Estimated by a model fitted to DFT

GaAs (F-43m), C_Ga + V_Ga complex in charge state -2, zinc-blende / surrogate HSE06 / diffusion barrier 2.87 eV
wurtzite AlN, complex of the Mn-on-Al substitution and substitutional O on the N site at nearest-neighbour separation / ML-predicted HSE06 (remark: shallow levels aren't counted) / transition level above valence band (+2/+1) 0.51 eV